| compound | symmetry | theory | result |
|---|---|---|---|
| Ru₂Fe₃Zn | Cmmm, no. 65 | ML-r2SCAN | Debye sound velocity vD 3.31 km/s |
| EuSb₂Te₄ | Pnma, no. 62 | ML-r2SCAN | volume scaling exponent of the magnetic moment -0.07 |